Surrogate-model predictions

rutile GeO2, substitutional antimony on the germanium sublattice beside carbon replacing an oxygen atom by ML-HSE06 (remark: shallow levels aren't counted) → +3/+1 charge-state transition energy above the VBM 1.42 eV
beta-SiC, Ca substituting for Si directly beside one In atom in place of a host Si atom by surrogate HSE06 (remark: shallow levels aren't counted) → ε(-1/-2) − E_V 1.21 eV
molybdenite (MoS2) (space group P63/mmc), complex of La occupying one Mo site and the Na-on-Mo substitution at nearest-neighbour separation by surrogate HSE06 (remark: shallow levels aren't counted) → thermodynamic -1/-2 level above the valence band 0.82 eV
h-BN (space group P63/mmc), Al on B's site next to interstitial Li by ML-predicted HSE06 (remark: shallow levels aren't counted) → +1/-1 charge-state transition energy above the VBM 3.75 eV
m-ZrO2, Hf atom occupying a Zr site next to a W atom occupying a Zr site by ML-predicted HSE06 (remark: shallow levels aren't counted) → ε(0/-1) − E_V 4.83 eV
bixbyite In2O3, As_O-Mg_In pair by ML-estimated HSE06 (remark: shallow levels aren't counted) → E(+2/0) − E_VBM 2.25 eV
monoclinic HfO2, substitutional Ti on the Hf site immediately neighbouring an interstitial K atom by surrogate HSE06 (remark: shallow levels aren't counted) → ε(+1/0) − E_V 3.38 eV
2H-AlN, nearest-neighbor pair of Sc substituting for Al and Mn in place of one Al atom by ML-HSE06 (remark: shallow levels aren't counted) → location of ε(0/-1) above the valence band edge 2.34 eV